These calculated values have been blurred a little, so none is exact.

Method: approximate DFT-HSE06; property: maximum saddle-point energy of jumps in which the solute moves; structure: O-vacancy-assisted migration of O-site S in wurtzite zinc oxide (q=+2); value: 0.63 eV.
The entry for Ga-vacancy-assisted migration of Ga-site Si in zinc-blende gallium arsenide (q=-2) records the approximate DFT-r2SCAN maximum saddle-point energy of jumps in which the solute moves as about 2.31 eV.
The value we adopt for the approximate DFT-r2SCAN maximum saddle-point energy of jumps in which the solute moves of Ga migration by the vacancy mechanism in TiN (Fm-3m, rock-salt, on Ti's site, paired with a vacancy of Ti) (remark: The lowest form has the vacancy as far from the guest as the definition allows, so they may repel, and be kept together only by the definition) is about 1.11 eV.
[approximate DFT-r2SCAN] The maximum saddle-point energy of jumps in which the solute moves for Pt-vacancy-assisted migration of Pt-site In in fcc platinum is about 0.65 eV.
This section concerns S-vacancy-assisted migration of S-site Cl in bulk 2H-molybdenum disulfide (q=+1) (remark: In r2SCAN, at the highest saddle, a mostly empty level lies below the host's valence edge, so the defect may not quite hold this charge there), whose maximum saddle-point energy of jumps in which the solute moves in approximate DFT-HSE06 is about 3.5 eV.
Note on Co migration by the vacancy mechanism in Au (Fm-3m, fcc, on Au's site, paired with a vacancy of Au): maximum saddle-point energy of jumps in which the solute moves with approximate DFT-r2SCAN is about 0.47 eV.
The maximum saddle-point energy of jumps in which the solute moves that approximate DFT-r2SCAN assigns to O-vacancy-assisted migration of O-site N in hexagonal lanthanum oxide (q=-1) (remark: At the highest saddle the closed shell isn't the lowest electronic state) is about 2.1 eV.
The value we adopt for the approximate DFT-r2SCAN maximum saddle-point energy of jumps in which the solute moves of Ir-vacancy-assisted migration of Ir-site Pd in fcc iridium is about 1.40 eV.
The short answer is that the approximate DFT-r2SCAN maximum saddle-point energy of jumps in which the solute moves for W-vacancy-assisted migration of W-site Ge in bcc tungsten is 0.35 eV.
Note that the approximate DFT-r2SCAN maximum saddle-point energy of jumps in which the solute moves for O-vacancy-assisted migration of O-site N in zircon-type ZrSiO4 (q=-1) (remark: At the highest saddle the closed shell isn't the lowest electronic state) is 4.4 eV.
